A fitted model's guesses for possibly hypothetical materials

Sr2CoMgN [P4/mmm] by ML-r²SCAN → bulk over shear modulus 1.64
Li2O24P6SbV3 [P1, #1] by ML-r2SCAN+U → bulk over shear modulus 1.77